formula & theory & remark & n-type Schottky barrier [eV] \\
\hline
LiZn(111)/Bi$_{2}$GeTe$_{4}$(0001) stack & ML-r2SCAN+rVV10 with HSE06 band edges & this method failed a lab check & -0.6 \\
Pt(100)/hexagonal MoS$_{2}$(0001) stack, fit 2 & ML-r2SCAN+rVV10 with HSE06 band edges & this method failed a lab check & 0.8 \\
P6/mmm LaZn5(10-10) on F-43m BAs(110) & ML-r2SCAN+rVV10 with HSE06 band edges & this method failed a lab check & 1.4 \\
LaPt$_{2}$(111)/LiO(11-20) stack & ML-r2SCAN+rVV10 with HSE06 band edges & this method failed a lab check & 1.2 \\
Co$_{2}$FeAl(110)/CaF$_{2}$(110) stack, fit 2 & ML-r2SCAN+rVV10 with HSE06 band edges & this method failed a lab check & 3.5 \\
MoSi$_{2}$(101)/cubic HfO$_{2}$(111) stack & ML-r2SCAN+rVV10 with HSE06 band edges & this method failed a lab check & 1.6 \\
Fe(111)/Cu$_{2}$SiS$_{3}$(010) stack & ML-r2SCAN+rVV10 with HSE06 band edges & this method failed a lab check & 1.4 \\
TaP(103)/InN(11-20) stack & ML-r2SCAN+rVV10 with HSE06 band edges & this method failed a lab check & -0.8 \\